Task: estimate the ML-r²SCAN+rVV10 shifted to the HSE06 gap result for Sr₂BeP₂ (space group Ibam).
Answer: ideal solar cell efficiency η (thickness L = 0.5 μm, direct absorption) 20.3 %

Task: estimate the ML-r²SCAN+rVV10 shifted to the HSE06 gap result for Ge₂H₇GdO₈S (space group P1̄).
Answer: ideal solar cell efficiency η (thickness L = 0.5 μm, direct absorption) 0.0 %

Task: estimate the ML-r²SCAN shifted to the HSE06 gap + spin-orbit coupling result for AgInGeSe₄ (space group I4̄).
Answer: ideal solar cell efficiency η (thickness L = 0.5 μm, direct absorption) 24.8 %

Task: estimate the ML-r²SCAN shifted to the HSE06 gap + spin-orbit coupling result for BiGaCrO₆ (space group P3̄1c).
Answer: ideal solar cell efficiency η (thickness L = 0.5 μm, direct absorption) 26.0 %

Task: estimate the ML-r²SCAN shifted to the HSE06 gap result for AgRhO2 (space group P63/mmc).
Answer: ideal solar cell efficiency η (thickness L = 0.5 μm, direct absorption) 7.0 %

Task: estimate the ML-r²SCAN+U shifted to the HSE06 gap result for Cu₃Si₆Mo₂Pd₃O₂₃ (space group Pmna).
Answer: ideal solar cell efficiency η (thickness L = 0.5 μm, direct absorption) 8.1 %

Task: estimate the ML-r²SCAN shifted to the HSE06 gap + spin-orbit coupling result for LiInBr4 (space group P21/c).
Answer: ideal solar cell efficiency η (thickness L = 0.5 μm, direct absorption) 0.5 %

Q: What does ML-r²SCAN shifted to the HSE06 gap give for SrGa₄Sb₂O₁₂ (space group I4/m)?
A: The ideal solar cell efficiency η (thickness L = 0.5 μm, direct absorption) is 0.0 %.

Q: What does ML-r²SCAN shifted to the HSE06 gap give for In₄V₂O₁₁ (space group Cmc2₁)?
A: The ideal solar cell efficiency η (thickness L = 0.5 μm, direct absorption) is 0.1 %.

Q: What does ML-r²SCAN+U shifted to the HSE06 gap give for Ba₁₂Ca₄V₃Fe₉W₄O₄₈ (space group P2₁)?
A: The ideal solar cell efficiency η (thickness L = 0.5 μm, direct absorption) is 11.5 %.

Q: What does ML-r²SCAN shifted to the HSE06 gap give for Sr₃ScMoO₆ (space group R3̄c)?
A: The ideal solar cell efficiency η (thickness L = 0.5 μm, direct absorption) is 4.1 %.

Task: estimate the ML-r²SCAN+U shifted to the HSE06 gap result for Ca2WMoS6 (space group P21/c).
Answer: ideal solar cell efficiency η (thickness L = 0.5 μm, direct absorption) 24.8 %

Q: What does ML-r²SCAN shifted to the HSE06 gap give for AgPrO2 (space group P21/c)?
A: The ideal solar cell efficiency η (thickness L = 0.5 μm, direct absorption) is 2.3 %.

Q: What does ML-r²SCAN shifted to the HSE06 gap give for Ga₃Nb₁₂AsO₃₆ (space group Cm)?
A: The ideal solar cell efficiency η (thickness L = 0.5 μm, direct absorption) is 0.3 %.

Task: estimate the ML-r²SCAN+rVV10 shifted to the HSE06 gap result for K2InAgPb2Br12 (space group P-31c).
Answer: ideal solar cell efficiency η (thickness L = 0.5 μm, direct absorption) 12.5 %

Q: What does ML-r²SCAN+U shifted to the HSE06 gap give for MnAl₄B₂O₁₀ (space group P2₁/c)?
A: The ideal solar cell efficiency η (thickness L = 0.5 μm, direct absorption) is 0.1 %.

Task: estimate the ML-r²SCAN shifted to the HSE06 gap result for Ba₄MgIn₄RhO₁₄ (space group C2/m).
Answer: ideal solar cell efficiency η (thickness L = 0.5 μm, direct absorption) 29.4 %

Q: What does ML-r²SCAN+rVV10 shifted to the HSE06 gap give for Cu₄Zn[B₄O₆(OH)₆](ZrO₃)₂ (space group C2/m)?
A: The ideal solar cell efficiency η (thickness L = 0.5 μm, direct absorption) is 0.1 %.

Task: estimate the ML-r²SCAN shifted to the HSE06 gap result for ordered BeSe₀.₂S₀.₈ (space group I4̄m2).
Answer: ideal solar cell efficiency η (thickness L = 0.5 μm, direct absorption) 0.0 %

Task: estimate the ML-r²SCAN shifted to the HSE06 gap + spin-orbit coupling result for KPbAs (space group P6₃mc).
Answer: ideal solar cell efficiency η (thickness L = 0.5 μm, direct absorption) 11.6 %

Task: estimate the ML-r²SCAN+rVV10 shifted to the HSE06 gap result for KF2Cl (space group Pnna).
Answer: ideal solar cell efficiency η (thickness L = 0.5 μm, direct absorption) 0.1 %

Task: estimate the ML-r²SCAN+U shifted to the HSE06 gap result for Sr₃Hf₄Ni₉O₂₀ (space group P2/c).
Answer: ideal solar cell efficiency η (thickness L = 0.5 μm, direct absorption) 0.1 %

Task: estimate the ML-r²SCAN+U shifted to the HSE06 gap result for AlVO3 (space group P1).
Answer: ideal solar cell efficiency η (thickness L = 0.5 μm, direct absorption) 6.7 %

Task: estimate the ML-r²SCAN+U shifted to the HSE06 gap result for Sr₃U₂O₇ (space group C2).
Answer: ideal solar cell efficiency η (thickness L = 0.5 μm, direct absorption) 16.7 %

Q: What does ML-r²SCAN shifted to the HSE06 gap give for NaVMoO₆ (space group P2₁/c)?
A: The ideal solar cell efficiency η (thickness L = 0.5 μm, direct absorption) is 0.0 %.

Q: What does ML-r²SCAN+rVV10 shifted to the HSE06 gap give for TlGeOsBr₁₀ (space group Cm)?
A: The ideal solar cell efficiency η (thickness L = 0.5 μm, direct absorption) is 28.0 %.

Q: What does ML-r²SCAN+rVV10 shifted to the HSE06 gap give for CuInBrCl3 (space group P1)?
A: The ideal solar cell efficiency η (thickness L = 0.5 μm, direct absorption) is 9.2 %.

Task: estimate the ML-r²SCAN+U shifted to the HSE06 gap result for NbV₃O₁₀ (space group P4).
Answer: ideal solar cell efficiency η (thickness L = 0.5 μm, direct absorption) 3.2 %

Q: What does ML-r²SCAN+U shifted to the HSE06 gap give for Li₃CuF₆ (space group R3)?
A: The ideal solar cell efficiency η (thickness L = 0.5 μm, direct absorption) is 0.0 %.

Task: estimate the ML-r²SCAN+U shifted to the HSE06 gap result for Cs₂AgFeF₆ (space group Fm3̄m).
Answer: ideal solar cell efficiency η (thickness L = 0.5 μm, direct absorption) 0.1 %

Task: estimate the ML-r²SCAN+rVV10 shifted to the HSE06 gap result for TaSbMoH₈O₄ (space group R3m).
Answer: ideal solar cell efficiency η (thickness L = 0.5 μm, direct absorption) 0.4 %

Q: What does ML-r²SCAN shifted to the HSE06 gap give for BaNaCaScIn2F14 (space group Pm)?
A: The ideal solar cell efficiency η (thickness L = 0.5 μm, direct absorption) is 0.0 %.